crystal  method  remark  gate electrode EWF [eV]
Mo on amorphous HfSiO4 with 4.5 O/nm² between them  ML-DFT-r2SCAN  a learned potential made the glass; this method failed a lab check  4.52
crystalline AlN/a-HfSiO4, with 7 interfacial O atoms per nm²  ML-DFT-r2SCAN  a learned potential made the glass; this method failed a lab check  4.67
crystalline TiC/a-ZrO2  ML-DFT-r2SCAN  a learned potential made the glass; this method failed a lab check  4.74
crystalline Cu3Pd/a-Al2O3  ML-DFT-r2SCAN  a learned potential made the glass; this method failed a lab check  4.80
crystalline AuZrN2/a-ZrO2  ML-DFT-r2SCAN  a learned potential made the glass; this method failed a lab check  4.11
W3Rh/a-HfO2  ML-DFT-r2SCAN  a learned potential made the glass; this method failed a lab check  4.03
crystalline SnAg on amorphous Al2O3 with 4.5 O/nm² between them  ML-DFT-r2SCAN  a learned potential made the glass; this method failed a lab check  5.23
Sr3Pd on amorphous Al2O3 with 4.5 O/nm² between them  ML-DFT-r2SCAN  a learned potential made the glass; this method failed a lab check  3.22
crystalline Re3Zn on amorphous HfO2  ML-DFT-r2SCAN  a learned potential made the glass; this method failed a lab check  4.30
crystalline HfN/a-HfO2  ML-DFT-r2SCAN  a learned potential made the glass; this method failed a lab check  3.55
Zr3Be/a-HfSiO4  ML-DFT-r2SCAN  a learned potential made the glass; this method failed a lab check  3.89
Ag3Co/a-SiO2  ML-DFT-r2SCAN  a learned potential made the glass; this method failed a lab check  4.01
ZrMo on amorphous ZrO2  ML-DFT-r2SCAN  a learned potential made the glass; this method failed a lab check  3.74
crystalline Nb3Y on amorphous Al2O3  ML-DFT-r2SCAN  a learned potential made the glass; this method failed a lab check  3.54
largely disordered VHf/a-ZrO2, with 2 interfacial O atoms per nm²  ML-DFT-r2SCAN  a learned potential made the glass; this method failed a lab check  3.54
largely disordered La3Hf on amorphous ZrO2  ML-DFT-r2SCAN  a learned potential made the glass; this method failed a lab check  3.51